Surrogate-model predictions

We ran ML-estimated HSE06 on Hf on Ti's site next to a vacancy of Ti in tetragonal SrTiO3 (remark: shallow levels aren't counted) and found that its transition level above valence band (0/-4) is 1.26 eV. We ran estimated HSE06 on the B_Si-Ca_Si pair in beta-Si3N4 (remark: shallow levels aren't counted) and found that its thermodynamic charge transition level (+1/0) from the valence band is 0.37 eV. We ran ML-HSE06 on P on O's site next to interstitial O in baddeleyite-type HfO2 (remark: shallow levels aren't counted) and found that its +5/+3 level, VBM-referenced is 1.44 eV. We ran ML-estimated HSE06 on a defect pair of a substitutional In impurity at the Si site and vanadium at an interstitial site in 4H-SiC (remark: shallow levels aren't counted) and found that its transition level above valence band (0/-1) is 2.81 eV. When Ti occupying one Al site with substitutional As on the Al site as its nearest neighbour in wurtzite AlN (P63mc) is calculated with ML-predicted HSE06 (remark: shallow levels aren't counted), the position of the +3/+2 level above the VBM is 2.34 eV. We ran ML-predicted HSE06 on an interstitial Ni atom in the first coordination shell of one C atom in place of a host O atom in bixbyite Y2O3 (remark: shallow levels aren't counted) and found that its thermodynamic charge transition level (+1/0) from the valence band is 3.03 eV. We ran ML-HSE06 on the B monovacancy and substitutional Li on the B site on neighbouring sites in BN (F-43m) (remark: shallow levels aren't counted) and found that its +1/0 charge-state transition energy above the VBM is 0.51 eV. When one K atom in place of a host In atom paired with substitutional Ga on the P site at nearest-neighbour distance in zinc-blende InP is calculated with ML-predicted HSE06 (remark: shallow levels aren't counted), the ε(+2/0) − E_V is 0.76 eV. We ran ML-predicted HSE06 on the first-neighbour pair formed by a single La atom replacing Hf and B occupying one Zr site in HfZrO4 (Pc) (an ordered alloy) (remark: shallow levels aren't counted) and found that its +2/+1 level, VBM-referenced is 0.54 eV. When substitutional Ca on the Al site next to As on the Al sublattice in θ-Al2O3 is calculated with ML-estimated HSE06 (remark: shallow levels aren't counted), the position of the -1/-3 level above the VBM is 6.21 eV. When oxygen substituting for carbon paired with a cobalt interstitial in C (Fd-3m) is calculated with ML-estimated HSE06 (remark: shallow levels aren't counted), the +1/0 thermodynamic level (from VBM) is 2.12 eV. We ran surrogate HSE06 on Cl on O's site next to Nb on Zr's site in m-ZrO2 (remark: shallow levels aren't counted) and found that its energy of the +4/+2 transition above the valence band top is 0.39 eV. We ran estimated HSE06 on an I atom occupying an O site next to an extra, interstitial Li atom in β-Ga2O3 (C2/m) (remark: shallow levels aren't counted) and found that its transition level above valence band (+3/+2) is 0.34 eV. When bromine replacing an oxygen atom paired with substitutional nitrogen on the oxygen sublattice in alpha-BeO is calculated with ML-HSE06 (remark: shallow levels aren't counted), the transition level for +1/0 relative to the VBM is 2.34 eV. We ran ML-predicted HSE06 on C on O's site next to interstitial Cr in litharge-type SnO (remark: shallow levels aren't counted) and found that its ε(+2/+1) − E_V is 0.57 eV. When the Zr_Zn substitutional defect and substitutional Hf on the Zn site side by side in zinc-blende ZnTe is calculated with estimated HSE06 (remark: shallow levels aren't counted), the +2/0 thermodynamic level (from VBM) is 1.42 eV. We ran surrogate HSE06 on the nearest-neighbour configuration of P on the Ga sublattice and In on the Ga sublattice in ZB GaAs (remark: shallow levels aren't counted) and found that its +2/+1 thermodynamic level (from VBM) is 0.82 eV. When Fe on Si's site next to W on Si's site in HfSiO4 (I41/amd) is calculated with ML-predicted HSE06 (remark: shallow levels aren't counted), the -1/-2 level, VBM-referenced is 4.82 eV. We ran ML-estimated HSE06 on a Nb_Ga substitution paired with an extra, interstitial Ga atom in wurtzite GaN (remark: shallow levels aren't counted) and found that its location of ε(+1/0) above the valence band edge is 3.03 eV. We ran estimated HSE06 on Cl at a site normally held by O and one Sn atom in place of a host Ti atom on neighbouring sites in rutile TiO2 (P42/mnm) (remark: shallow levels aren't counted) and found that its transition level above valence band (+3/+1) is 0.39 eV. We ran ML-HSE06 on a complex of Hf on the W site and substitutional Te on the Se sublattice in bulk 2H-WSe2 (remark: shallow levels aren't counted) and found that its -1/-2 ionization level above the VBM is 0.62 eV. We ran ML-predicted HSE06 on B on Si's site next to Cu on Si's site in α-quartz SiO2 (remark: shallow levels aren't counted) and found that its thermodynamic charge transition level (+1/0) from the valence band is 0.17 eV. When the Se_O substitutional defect immediately neighbouring a single Zn atom replacing Ge in rutile GeO2 is calculated with ML-predicted HSE06 (remark: shallow levels aren't counted), the +2/0 level relative to the VBM is 1.29 eV. We ran ML-predicted HSE06 on Ca substituting for In as a nearest neighbour of Mn on the In sublattice in bixbyite In2O3 (Ia-3) (remark: shallow levels aren't counted) and found that its location of ε(0/-1) above the valence band edge is 1.95 eV.